Estimates for ideal, clean interfaces

Task: estimate the ML-estimated r2SCAN+rVV10 result for P63/mmc Hf3Al3C5(0001) on P4/mbm V3B2(201).
Answer: work of separation 3.37 J/m²

Q: What does ML-estimated r2SCAN+rVV10 give for P213 RuSi(100) on P4/nmm ThOTe(001)?
A: The work of separation is 0.87 J/m².

Task: estimate the ML-estimated r2SCAN+rVV10 result for B2 YAg (110) covered by β-Ta2N (11-2-1).
Answer: work of separation 2.72 J/m²

Q: What does ML-estimated r2SCAN+rVV10 give for C15 LuIr2 (100) covered by orthorhombic Ni2Ge (100)?
A: The work of separation is 3.78 J/m².

Task: estimate the ML-estimated r2SCAN+rVV10 result for Co(0001) on LaInO3(010) (orthorhombic perovskite structure) (remark: this method failed a lab check: a work of adhesion's change between two substrates).
Answer: work of separation 2.1 J/m²

Q: What does ML-estimated r2SCAN+rVV10 give for P63/mmc Os(10-11) on Fd-3m C(110) (remark: this method failed a lab check: work of separation)?
A: The work of separation is 5.38 J/m².

Q: What does ML-estimated r2SCAN+rVV10 give for I4/mmm In(110) on R-3m Bi(0001)?
A: The work of separation is 0.54 J/m².

Task: estimate the ML-estimated r2SCAN+rVV10 result for chalcopyrite MgGeP2 (110) covered by cubic SrTiO3 (110).
Answer: work of separation 1.35 J/m²

Task: estimate the ML-estimated r2SCAN+rVV10 result for hexagonal TaSi2 (10-10) covered by fcc Ag (100).
Answer: work of separation 2.2 J/m²

Task: estimate the ML-estimated r2SCAN+rVV10 result for P4/mmm NbRu(110) on P-6m2 MoP(10-11).
Answer: work of separation 4.65 J/m²

Q: What does ML-estimated r2SCAN+rVV10 give for trigonal MgBe2N2 (0001) covered by β-Mg2V2O7 (010)?
A: The work of separation is 0.71 J/m².

Q: What does ML-estimated r2SCAN+rVV10 give for Pt(001) on PbWO4(001) (scheelite structure) (remark: this method failed a lab check: a work of adhesion's change between two substrates)?
A: The work of separation is 0.84 J/m².

Task: estimate the ML-estimated r2SCAN+rVV10 result for tetragonal BaTiO3 (100) covered by tetragonal Ca4As2O (001).
Answer: work of separation 1.37 J/m²

Task: estimate the ML-estimated r2SCAN+rVV10 result for hexagonal ZrNi3 (10-11) covered by γ′-Cu3Al (001).
Answer: work of separation 4.07 J/m²

Q: What does ML-estimated r2SCAN+rVV10 give for cubic ScPtSb (110) covered by fcc Cu (111) (remark: this method failed a lab check: work of separation)?
A: The work of separation is 2.45 J/m².

Task: estimate the ML-estimated r2SCAN+rVV10 result for tetragonal GeO2 (100) covered by SiC (100) (F-43m).
Answer: work of separation 4.14 J/m²

Task: estimate the ML-estimated r2SCAN+rVV10 result for hexagonal CuS (0001) covered by L12 NbIr3 (111).
Answer: work of separation 2.51 J/m²

Task: estimate the ML-estimated r2SCAN+rVV10 result for I4/mcm Mo5Ge3(110) on P63mc CdSe(11-20) (remark: this method failed a lab check: work of separation).
Answer: work of separation 1.64 J/m²

Q: What does ML-estimated r2SCAN+rVV10 give for rhombohedral AgScO2 (0001) covered by tetragonal YSi2 (001) (remark: this method failed a lab check: work of separation)?
A: The work of separation is 1.99 J/m².

Q: What does ML-estimated r2SCAN+rVV10 give for trigonal Mg4Ta2O9 (0001) covered by zinc-blende AlSb (111)B?
A: The work of separation is 1.45 J/m².

Task: estimate the ML-estimated r2SCAN+rVV10 result for Fm-3m Pd(110) on Fm-3m YH2(110).
Answer: work of separation 3.62 J/m²

Task: estimate the ML-estimated r2SCAN+rVV10 result for tetragonal CsAgO (110) covered by hexagonal WC (10-10) (remark: this method failed a lab check: work of separation).
Answer: work of separation 0.71 J/m²

Task: estimate the ML-estimated r2SCAN+rVV10 result for Im-3m W(110) on Ccce AuSn4(001).
Answer: work of separation 2.78 J/m²

Task: estimate the ML-estimated r2SCAN+rVV10 result for Cmcm ZrSi2(001) on C2/c Bi2Ti4O11(100) (remark: this method failed a lab check: work of separation).
Answer: work of separation 0.95 J/m²

Q: What does ML-estimated r2SCAN+rVV10 give for TiAl (101)/LaGaO3 (010) (orthorhombic perovskite type) (remark: this method failed a lab check: a work of adhesion's change between two substrates)?
A: The work of separation is 2.86 J/m².

Q: What does ML-estimated r2SCAN+rVV10 give for Im-3m Mo(110) on F-43m NiMnSb(110)?
A: The work of separation is 3.49 J/m².

Task: estimate the ML-estimated r2SCAN+rVV10 result for hcp Tl (10-11) covered by orthorhombic NiSi (111).
Answer: work of separation 1.78 J/m²

Q: What does ML-estimated r2SCAN+rVV10 give for Pm-3m Ti3InN(100) on Fm-3m BaSe(100) (remark: this method failed a lab check: work of separation)?
A: The work of separation is 0.83 J/m².

Task: estimate the ML-estimated r2SCAN+rVV10 result for P63/mmc Be(10-11) on P-6m2 MoP(10-10).
Answer: work of separation 2.31 J/m²

Q: What does ML-estimated r2SCAN+rVV10 give for orthorhombic Cu2GeTe3 (010) covered by fcc Pb (100)?
A: The work of separation is 0.5 J/m².

Q: What does ML-estimated r2SCAN+rVV10 give for Co (0001)/TiSi2 (001) (C54 structure) (remark: this method has passed no lab check, and failed one on pairs that react)?
A: The work of separation is 4.36 J/m².

Task: estimate the ML-estimated r2SCAN+rVV10 result for zircon-type TbAsO4 (110) covered by tetragonal Mo5Si3 (100) (remark: this method failed a lab check: work of separation).
Answer: work of separation 1.38 J/m²